{"compound": "MnMgTl2Cl6", "space_group": "P2_1/c", "method": "ML-HSE06 hybrid DFT", "predicted band gap [eV]": 4.7}
{"compound": "Tc2NbTi", "space_group": "Fm-3m", "method": "ML-DFT (PBEsol)", "resistivity at 300 K [μΩ cm]": 6}
{"compound": "Fe3Sb4(N2H4)2(OH)2S8", "space_group": "P-1", "system": "(010) surface, from the bulk band edges", "method": "ML-r2SCAN+rVV10", "ionization potential [eV]": 4.4}
{"compound": "GaZnOP", "space_group": "Pca2_1", "system": "Si_Ga", "method": "ML-r2SCAN with HSE06 band edges", "remark": "further charges may be stable", "transition level above valence band (+1/0) [eV]": 1.9}
{"compound": "Ti5Sn3/InGaP2(001) interface", "method": "ML-r2SCAN meta-GGA", "interface energy [J/m²]": -0.5}
{"compound": "silver bismuth selenide (AgBiSe2)", "space_group": "R-3m", "system": "F_Se, defect formation energy minimized over growth conditions", "method": "ML-r2SCAN with HSE06 band edges", "remark": "further charges may be stable", "formation energy with Fermi level in mid gap [eV]": 0.9}
{"compound": "SbTeCl", "space_group": "Pnma", "system": "(1 0 1) facet", "method": "ML-r2SCAN+D4", "ionization potential [eV]": 5.9}
{"compound": "CsRb2CuAg2F12", "space_group": "Immm", "method": "ML-r2SCAN and r2SCAN+rVV10", "static permittivity": 6.4}
{"compound": "Au3Zn on amorphous Al2O3", "method": "ML-r2SCAN meta-GGA", "remark": "a learned potential made the glass", "unrelaxed work of separation [J/m²]": 0.8}
{"compound": "FeYBaO4", "space_group": "Pnma", "system": "(1 0 2) facet", "method": "ML-r2SCAN meta-GGA", "surface energy [J/m²]": 1.1}
{"compound": "GaAcO3", "space_group": "R-3c", "system": "Mg_Ga", "method": "ML-PBE0", "remark": "further charges may be stable", "transition level above valence band (+1/0) [eV]": 0.6}
{"compound": "ZrOs/c-BN(001) interface", "method": "ML-r2SCAN meta-GGA", "interface energy [J/m²]": 3.3}
{"compound": "AlCOH glass (atomic ratio Al:C:O:H = 45:34:4:17, 2.075 g/cc)", "method": "ML-r2SCAN+rVV10", "remark": "a learned potential made the glass", "formation energy [eV/atom]": -0.2}
{"compound": "IrRb2I4F2", "space_group": "I4/mmm", "method": "ML-r2SCAN+rVV10", "hole mass [m_e]": 1.2}
{"compound": "Ta44NiB90", "space_group": "C2/m", "method": "ML-r2SCAN meta-GGA", "predicted band gap [eV]": 0.0}
{"compound": "Ti4S3O10", "space_group": "Cmce", "system": "neutral S vacancy, S-rich", "method": "ML-r2SCAN+U", "defect formation energy [eV]": 0.3}